Estimates, from a fitted model

For each compound: ML-estimated formation enthalpy per atom [eV/atom]; ML-estimated linear thermal expansion coefficient [10⁻⁶/K]
Ba1.764H2.529I0.95Br0.05 | -1.11 21.3
B3Hf4 | -0.72 7.1
ClLa | -1.88 16.3
K2H2WO5 | -1.92 29.4
Ga2I15Sm3 | -1.18 25.9
Y2Ag | -0.25 14.2
Ce2P3V | -1.37 11.9
PrZn11 [I41/amd] | -0.23 19.5
(NH4)2OsCl6 | -0.63 27.4
Ni16.42Si3.92Sn0.08 | -0.36 12.6
Rh2Ru | 0.00 7.8
Li16.42Si3.2P0.8 | -0.29 28.8
Eu3SbN | -1.29 14.3
CrPd | -0.08 11.6
AuI3 | -0.06 35.3
B2CdO4 | -2.36 6.2